Estimates, from a fitted model

# ML-estimated E_g [eV]; ML-estimated Young's modulus [GPa]; ML-estimated highest phonon frequency [cm-1]; ML-estimated bulk modulus B [GPa]; ML-estimated Debye temperature θ_D [K]
Sn₃P₂Se₈, 1.66 28.9 440 23.0 164
MnP₂NO₇, 3.40 61 1600 45.1 382
Ni₀.₂₅Mg₀.₇₅O, 4.41 282 520 163 818
Li₂In₂SnSe₆ [Cc], 2.05 36.1 350 27.4 198
In₀.₂₄Ga₀.₆As₀.₄P₀.₇₆, 1.47 98 380 68 323
TaNO₀.₇₅S₀.₂₅, 1.95 272 840 247 419
TlCdAg₀.₉₉K₀.₀₁S₂, 1.81 41.1 280 40.7 170
Cs₀.₅Rb₀.₅SmGeSe₄, 2.21 32.5 300 21.9 168